I4/mmm Na2HgO2(001) on P-1 HfZrO4(101) [baddeleyite (-101)], fit 3 by ML-r2SCAN+rVV10 with HSE06 band edges → valence-band offset (film minus the substrate) 0.41 eV
Sr3P2O8(0001) covered by Bi12SiO20(100) by ML-r2SCAN+rVV10 with HSE06 band edges → valence-band offset (film minus the substrate) 0.51 eV
4H SiC(0001)A covered by Ge2Sb2Te5(0001) by ML-r2SCAN+rVV10 with HSE06 band edges → valence-band offset (film minus the substrate) 1.68 eV
BAsO4(100) covered by CdAs2(110) by ML-r2SCAN+rVV10 with HSE06 band edges → valence-band offset (film minus the substrate) 5.77 eV